Approximate values from a learned model for known or invented materials (not simulated directly):

With ML-DFT-r2SCAN, we obtain for the (2-1-11) face of trigonal CaBi$_2$O$_6$ [P-31m] an ionization potential of 7.0 eV.
Calculations on antimony in gold at 400 K with ML-DFT-r2SCAN yield a free energy of segregation to grain boundaries of -0.4 eV.
Calculations on GaAs0.5Sb0.5/In0.5Al0.5As on In0.55Ga0.45As(001) with ML-HSE06 + SOC (remark: this method failed a lab check) yield an electron barrier from the first layer into the second of 0.0 eV.
With ML-r²SCAN with HSE06 band edges, we obtain for a V_Na center in sodium uranium fluoride Na2UF8 [I4/mmm, no. 139] (remark: further charges may be stable) a transition level above valence band (+1/0) of 0.8 eV.
With ML-DFT-HSE06, we obtain for Sc-Si-Mg-O-N glass (cation ratio Sc:Si:Mg = 45:33:22, N/(N+O) = 0.34) (remark: a learned potential made the glass) an estimated gap with tail states of 4.0 eV.
With ML-r²SCAN+rVV10, we obtain for a neutral missing indium atom in tetragonal Ag$_2$InGaS$_4$ [I-42m] (In-rich) a formation energy of 4.4 eV.
With ML-DD-RSH-CAM, we obtain for nitrogen on the zinc site in tetragonal Zn$_2$InPN$_4$ [I-4] (remark: further charges may be stable) a transition level above valence band (0/-1) of 2.6 eV.
Calculations on Si$_{0.62}$B$_{0.2}$Y$_{0.18}$O$_x$ glass with ML-r²SCAN+rVV10 (remark: a learned potential made the glass) yield a Young's modulus of 63 GPa.